These calculated values have been blurred a little, so none is exact.

Evaluating the E_seg (from bulk Si) for N_Ge or N_Si at the Ge/Si(111) interface (1.95×10¹⁴ per cm²) (remark: another sort of site lies lower) with approximate r²SCAN gives about -0.02 eV.
In the approximate r²SCAN description of diffusion of Si-site Ga via Si vacancies in 3C-silicon carbide (charge state -2, unpaired electrons: 3) (remark: The lowest form has the vacancy as far from the guest as the definition allows, so they may repel, and be kept together only by the definition; If the spin changes on the way, to 1 unpaired electrons, the barrier in r2SCAN could be as low as 3.69 eV; If the spin changes on the way, to 1 unpaired electrons, the barrier in HSE06 could be as low as 3.60 eV), the maximum E_saddle among steps that move the dopant is 2.68 eV.
We consider diffusion of Y-site Zn via Y vacancies in bixbyite yttria (charge state -4) (remark: The guest and the vacancy have formal charges of one sign, so they may repel, and be kept together only by the definition), for which the approximate r²SCAN migration barrier in all three dimensions is 2.66 eV.
The approximate r²SCAN segregation energy per defect for a Σ5(210) grain boundary in Cu with S in hole 1 and S for its roomy atom is -1.2 eV.
With approximate r²SCAN+rVV10 with HSE06 band edges, the E_F − E_v at the interface for hexagonal WN (0001) on a thortveitite-type In2Si2O7 (110) substrate (remark: this method failed a lab check: a barrier's change between two metals on one substrate) is 4.5 eV.
Here the migration barrier in all three dimensions for Ca diffusing interstitially in anatase titania (charge state +2) is given by approximate r²SCAN as 1.05 eV.
For the Ti-N pair (Ti(Hf)–N(O)) in orthorhombic hafnia (Pca21), we find the approximate HSE metastable E_CBM - E(-5/-4) to be about 0.63 eV.
The approximate r²SCAN+rVV10 number for the ideal work of separation of P6/mmm VB2(10-12) on P2/c ScTaO4(11-1) (remark: this method failed a lab check: work of separation) is about 1.1 J/m².
The approximate PBE0 data give the E_CBM - E(-2/-1) for Li on Zn's site next to N on O's site in wurtzite ZnO (P63mc) (remark: at or just beyond a band edge in HSE06) as 0.2 eV.
If you need the binding energy of the complex (positive = bound) for (C(O)-F(O))^••• from C(O)^•• + F(O)^• for the F-C pair (F(O)–C(O)) in α-aluminum oxide, approximate HSE gives -0.8 eV.
As for Al2O3 (100) (β-gallia structure) with a W (110) overlayer, the E_c − E_F at the interface with approximate r²SCAN+rVV10 with HSE06 band edges comes out at 2.37 eV.
With the approximate HSE functional, the binding energy of the complex (positive = bound) for (P(C)-S(C))^• from P(C)^• + S(C)^× for the S-P pair (S(C)–P(C)) in 4H-silicon carbide works out to 0.27 eV.
[approximate r²SCAN] The metastable E(-2/-1) - E_VBM for the La-F pair (La(Hf)–F(O)) in m-hafnia is about 4.9 eV.
In the approximate r²SCAN+rVV10 with HSE06 band edges description of a film of tetragonal AlInAs2 (100) [zincblende (110)] on hexagonal BN (0001), the ΔE_v (film relative to the substrate) is 1.85 eV.
The approximate HSE binding energy of the complex (positive = bound) for E_F = E_v + E_g/2 for the H-Zr pair (H(i)–Zr(Hf)) in ferroelectric orthorhombic hafnia is 0.05 eV.
Approximate HSE puts the E(-2/-1) - E_VBM for the vacancy-Mn pair (V(Ga)–Mn(Ga)) in wurtzite gallium(III) nitride at 2.04 eV.
